Neural-network predictions for possibly hypothetical materials (not simulated directly).

ML-DFT-r2SCAN predicts that an amorphous SiO2–HfO2 dielectric stack incorporating a layer of Ag–Po–O with cation fractions of 75% Ag and 25% Po (remark: a learned potential made the glass; this method failed a lab check; the HfO2 is largely crystalline) has a threshold shift of -0.92 V.

ML-DFT-r2SCAN gives Pd12Pt3Cu (space group P4/mmm, #123) an energy of formation of 0.0 eV per atom.